A fitted model's guesses for materials that may not exist (not simulated directly)

With ML-DFT-r2SCAN, we obtain for monoclinic IrGeSe (P2_1) an elastic constant C13 of 79 GPa.

With ML-DFT-r2SCAN, we obtain for hexagonal HfSc3Al3 (P6_3/m) an elastic constant C13 of 46 GPa.